Compound & Method & n-type Schottky barrier height [eV] \\
\hline
Rh(001) on CaMoO4(112) (scheelite structure) & ML-r²SCAN+rVV10 with HSE06 band edges & 1.0 \\
SnO(001) (litharge structure) with an Al(111) overlayer & ML-r²SCAN+rVV10 with HSE06 band edges & -0.3 \\
LaScO3(100) (orthorhombic perovskite structure) with a Cu(111) overlayer & ML-r²SCAN+rVV10 with HSE06 band edges & 2.4 \\
Sn(100) on CaTiO3(100) (orthorhombic perovskite structure) & ML-r²SCAN+rVV10 with HSE06 band edges & 0.2 \\
SnO2(100) (rutile structure) with a TiAl(101) overlayer & ML-r²SCAN+rVV10 with HSE06 band edges & -0.6 \\
CuAlO2(01−12) (delafossite structure) with a Cr(110) overlayer & ML-r²SCAN+rVV10 with HSE06 band edges & 1.7 \\
YVO4(110) (zircon structure) with a Pb(001) overlayer & ML-r²SCAN+rVV10 with HSE06 band edges & 0.3 \\
CeO2(111) (fluorite structure) with a Ta(110) overlayer & ML-r²SCAN+rVV10 with HSE06 band edges & 0.7 \\
Li2O(110) (antifluorite structure) with a Sb(0001) overlayer & ML-r²SCAN+rVV10 with HSE06 band edges & 4.5 \\
ZnTiO3(0001) (ilmenite structure) with a Li(110) overlayer & ML-r²SCAN+rVV10 with HSE06 band edges & 0.7 \\
SiC(10−10) (4H structure) with a Ni(001) overlayer & ML-r²SCAN+rVV10 with HSE06 band edges & 1.8 \\
Fe(110) on LiGaO2(100) (β-NaFeO2 structure) & ML-r²SCAN+rVV10 with HSE06 band edges & 1.4 \\
Cr(110) on ScN(001) (rock salt structure) & ML-r²SCAN+rVV10 with HSE06 band edges & -0.4 \\
TiN(001) on BaWO4(101) (scheelite structure) & ML-r²SCAN+rVV10 with HSE06 band edges & 1.1 \\
InTaO4(010) (wolframite structure) with a CuZn(110) overlayer & ML-r²SCAN+rVV10 with HSE06 band edges & 1.8 \\
AlF3(10−10) (rhombohedral trifluoride structure) with an Au(001) overlayer & ML-r²SCAN+rVV10 with HSE06 band edges & 2.8 \\